Rough figures, taken from calculations and perturbed at random.

In approximate HSE06, the valence band offset (In0.25Ga0.75As less GaAs) associated with the In<sub>0.25</sub>Ga<sub>0.75</sub>As/GaAs(001) heterojunction is about -0.09 eV.
System: a (21-30) ruthenium grain boundary (form 2) containing an interstitial carbon impurity at position 1; functional: approximate HSE06 (Ansatz, on a learned potential's structure, mesh ang: 24); segregation energy per defect: -1.7 eV.
This section concerns the Mg<sub>Ga</sub>-Be<sub>Ga</sub> associate in hexagonal gallium nitride, whose binding energy (positive if they attract) (between neutral defects) in approximate HSE06 is 0.5 eV.
Evaluating the conduction offset (film less substrate) for the InBO<sub>3</sub>(10-14)/SiO<sub>2</sub>(100) [I-42d] interface with approximate r2SCAN+rVV10 with HSE06 band edges gives -2.26 eV.
For a system consisting of a substitutional Sc impurity (Al or Ga site) at the Al<sub>0.25</sub>Ga<sub>0.75</sub>As/GaAs(001) interface (1.56 x 10^14 cm^-2), the approximate r²SCAN energy relative to the main interface site (in place of Al, in the interior of Al0.25Ga0.75As) is 0.07 eV.
The entry for the Si<sub>Zn</sub>-Ag<sub>Zn</sub> associate in B4 zinc oxide records the approximate HSE06 binding energy (positive if they attract) (Ag_Zn(0) + Si_Zn(+2) → Ag_Zn–Si_Zn(+2)) as about 0.4 eV.
For reference, the approximate HSE06 binding energy (positive if they attract) (Fermi level at the valence band's top) for the V<sub>Si</sub>-O<sub>N</sub> associate in beta-silicon nitride (remark: the host may rearrange around O_N–v_Si(+1); O_N–v_Si can rearrange into a lower defect; v_Si can rearrange into a lower defect) is 1.82 eV.
In the approximate r²SCAN description of a largely disordered Sr<sub>3</sub>Nb electrode on a-HfSiO<sub>4</sub>, interfacial oxygen 7 nm⁻² (remark: a learned potential made the glass), the unrelaxed work of separation is about 2.85 J/m².
Entry for B on Mg's site next to a vacancy of O in MgO (Fm-3m) (remark: B_Mg–v_O can rearrange into a lower defect): approximate r²SCAN transition level above valence band (+1/0) = 5.1 eV.
Estimated conduction offset (film less substrate) for the KTbS<sub>2</sub>(0001)/BaWO<sub>4</sub>(101) interface (remark: 4f levels left out) (approximate r2SCAN+rVV10 with HSE06 band edges): about -0.8 eV.
